Estimated by a model fitted to DFT

Q: What does ML-predicted r²SCAN+rVV10 give for a ScSe(100)/LaMg₃(100) junction?
A: The work of separation per unit area is 1.1 J m⁻².

Q: What does ML-predicted r²SCAN+rVV10 give for a Ru(101̄0)/IrSi(010) junction?
A: The work of separation per unit area is 4.5 J m⁻².